All values below are estimates from a machine-learned model of what the named method would give, not calculations or measurements. Some random noise has been added.

Our ML-hybrid DFT (HSE06) estimate of the binding energy E_b (positive if bound) for neutral pair from neutral constituents for a substitutional Sn impurity complexed with Na in an interstitial position in diamond-cubic Ge is 0.2 eV.
Note that the ML-hybrid DFT (HSE06) interstitial trapping energy for the defect in diamond cubic Si (Fd-3m) made by adding an interstitial scandium atom to a monovacancy with two Al substituted in its first shell (remark: all defects neutral) is 2.15 eV.
Modelling the defect in diamond-cubic germanium (Fd$\bar{3}$m) made by adding the chromium interstitial to a single AsV defect (remark: all defects neutral) with ML-hybrid DFT (HSE06), one finds that the stepwise interstitial binding energy is 2.98 eV.
If you need the interface segregation energy for sodium at an interstitial site at the interface of Si(111) with an overlayer of Rh (fcc) (remark: an idealized interface), ML-DFT (r2SCAN) gives -2.46 eV.
Note that the ML-hybrid DFT (HSE06) binding energy (positive if they attract) (between neutral defects) for P on Si's site next to interstitial Nb in beta-Si3N4 (P63/m) is about 1.5 eV.
ML-hybrid DFT (HSE06) puts the binding energy of the complex for neutral defects (positive if bound) for Hf on Ge's site next to P on Si's site in zinc-blende SiGe (F-43m, an ordered alloy) at 0.9 eV.
Turning to a substitutional barium impurity at the germanium site paired with lithium at an interstitial site in tetragonal germanium dioxide, the ML-hybrid DFT (HSE06) binding energy (positive if they attract) (between neutral defects) amounts to 3.77 eV.
Density functional theory with ML-hybrid DFT (HSE06) puts the incremental binding energy (separate cluster and interstitial minus the combined complex, all neutral) for niobium at an interstitial site trapped by the vacancy-centred N3V cluster in diamond-cubic Ge (Fd-3m) at about 4.2 eV.
With the ML-hybrid DFT (HSE06) functional, the binding energy for neutral defects (positive if bound) for a pair made of a Ge monovacancy and an O-for-Ge substitution in zinc-blende SiGe (alloy in an ordered configuration) works out to 1.6 eV.
Modelling one hafnium atom in an interstitial position attached to the Sb4V cluster in diamond cubic Si (Fd-3m) (remark: all defects neutral) with ML-hybrid DFT (HSE06), one finds that the binding energy of the added interstitial is 1.5 eV.
For the pairing energy (positive means attraction) for neutral defects for the nitrogen-manganese pair (N_i–Mn_i) in rock-salt magnesium monoxide, the ML-hybrid DFT (HSE06) value is about 6.53 eV.
In ML-DFT (r2SCAN), the interface segregation energy (lowest-energy interface site minus semiconductor bulk site) associated with one molybdenum atom in an interstitial position located at the SiGe(001)/TiSi (FeB type) boundary (remark: an idealized interface) is about -2.0 eV.
The table lists the ML-hybrid DFT (HSE06) binding energy (> 0 is attractive) for neutral defects for an interstitial zirconium atom paired with an interstitial boron atom in GaSb-I as 1.71 eV.
Applied to an interstitial tantalum atom at an interface site in the MoNi4/Si(111) stack (remark: an idealized interface), ML-DFT (r2SCAN) gives the energy of segregation (dopant at the optimal interface site minus dopant in the semiconductor) as -2.8 eV.
The work of separation after relaxation that ML-r2SCAN+rVV10 assigns to Ru(0001) on B-type pentoxide-type Ta2O5(100) with nitrogen at 12.5 atoms per nm² trapped beneath the film (remark: this method failed a lab check: a work of adhesion's change between two substrates) is about 0.54 J m⁻².
